Learned estimates of DFT results for materials that may not exist (not first-principles results)

According to ML-r2SCAN+rVV10, the (201) facet of Sc4PS3 in Cmmm has a workfunction of 2.95 eV. At the ML-r2SCAN level, the (310) facet of Y5CdTe4 in I4/m shows a workfunction of 3.26 eV. According to ML-r2SCAN, the (110) surface of Ta3Ir2RuO12 in Ia-3d has a workfunction of 5.46 eV. At the ML-r2SCAN level, the (21-30) facet of Y3SiC2 in P63/mmc shows a workfunction of 2.66 eV. According to ML-r2SCAN, the (113) facet of Mg3Pd2In in P4/mmm has a workfunction of 3.90 eV. According to ML-r2SCAN, the (100) facet of Sc3Ta12B10C5 in C2/m has a workfunction of 4.32 eV. At the ML-PBEsol level, the (20-1) surface of In2GaF8 in C2/m shows a workfunction of 5.33 eV. According to ML-r2SCAN, the (001) surface of Zr6Ga3Fe2Se6 in P1 has a workfunction of 4.39 eV.